Values estimated by a neural network for possibly hypothetical materials (not calculations)

Calculations on amorphous Si53Zr47 oxynitride with 45% N with ML-r²SCAN+rVV10 (remark: a learned potential made the glass) yield an E of 139 GPa.

With ML-r²SCAN+rVV10 with HSE06 band edges, we obtain for Fm-3m Au(111) on I4mm BaSrTi2O6(110) [perovskite (100)] (remark: this method failed a lab check) an electron barrier height of 0.5 eV.